{"formula": "Pd(100) on top of Ni₃B(010)", "xc": "ML-r2SCAN+rVV10", "remark": "this method failed a lab check", "work of interfacial separation [J/m2]": 4.52}